crystal  functional  remark  formation energy [eV/atom]
amorphous Hf76Si24 oxynitride with 6% N  ML-r²SCAN+rVV10  a learned potential made the glass  -3.4
a-As0.24Te0.59Se0.17  ML-r²SCAN+rVV10  a learned potential made the glass  0.1
Fe0.66La0.13B0.21 metallic glass  ML-r2SCAN  a learned potential made the glass  0.1
a-Ga0.72La0.28O1.5  ML-r²SCAN+rVV10  a learned potential made the glass  -2.5
Mn0.63Y0.23Si0.14 metallic glass  ML-r2SCAN  a learned potential made the glass  0.0
a-BiLaAlOxNy (Bi:La:Al = 52:33:15, O:N = 57:43)  ML-r²SCAN+rVV10  a learned potential made the glass  -1.8
amorphous Hf58Si32Ni10 oxide  ML-r²SCAN+rVV10  a learned potential made the glass  -3.3
amorphous Y8Ba92  ML-r²SCAN+rVV10  a learned potential made the glass  -0.1
a-B0.64W0.3Si0.06O1.98  ML-r²SCAN+rVV10  a learned potential made the glass  -2.4
Fe0.72Al0.11B0.17 metallic glass  ML-r2SCAN  a learned potential made the glass  0.0
Zr0.62Co0.28P0.1 metallic glass  ML-r2SCAN  a learned potential made the glass  -0.3
a-C0.66Si0.24N0.1 (density 3.056 g/cm³)  ML-r²SCAN+rVV10  a learned potential made the glass  0.3